Q: What does an ML model of the study of adsorption in HSE06 (starting from r2SCAN's structures) give for Hf4VSiBi2(1 1 2) surface (P-42m)?
A: The adsorption energy E_ads of H at the HSE06 level is -1.29 eV.

Q: What does ML-r²SCAN give for BaHf2Rh5Au5 (Pbam)?
A: The predicted band-gap energy is 0.00 eV.

Q: What does ML-r²SCAN give for the neutral selenium vacancy (V_Se) in LiAlSe2 (lithium aluminum diselenide) (Pna21) (Se-rich limit)?
A: The formation enthalpy is 3.79 eV.

Q: What does ML-r2SCAN+rVV10 with HSE06 band edges give for Fm-3m CaF2(111) on R-3c CaCO3(0001)?
A: The valence band offset (CaF2 relative to CaCO3) is -2.44 eV.

Task: estimate the ML-r2SCAN+rVV10 with HSE06 band edges result for KMgF3(100) deposited on GaSb(110).
Answer: valence band offset (KMgF3 relative to GaSb) -4.92 eV

Q: What does ML-r²SCAN give for TiTaSi2Sb2 (P4mm)?
A: The predicted band-gap energy is 0.00 eV.

Task: estimate the ML-r2SCAN+rVV10 with HSE06 band edges result for Sb(0001) bonded to ThO2(111).
Answer: n-type Schottky barrier 3.39 eV

Q: What does ML-r2SCAN with hybrid band edges give for GaN with a Hf0.8Y0.2O1.16N0.5 overlayer (remark: a learned potential made the glass; this method failed a lab check)?
A: The conduction band offset (Hf0.8Y0.2O1.16N0.5 minus GaN) is 1.14 eV.

Q: What does ML-r²SCAN give for YGaO3 (Pnma)?
A: The ion-clamped dielectric constant is 4.18.

Task: estimate the ML-r2SCAN+rVV10 with HSE06 band edges result for 1L-PbI2 contacted by Pt(110) (remark: this method failed a lab check).
Answer: n-type Schottky barrier 0.70 eV

Task: estimate the ML-r²SCAN result for ZrV2Sn2Ge4Sb4 (C2/m).
Answer: bare plasma frequency ω_pl 2.13 eV

Q: What does ML-r2SCAN, quasi-harmonic to first order give for NbN (P-62m)?
A: The α_V/3 at 300 K (r2SCAN) is 4.4 ×10⁻⁶ K⁻¹.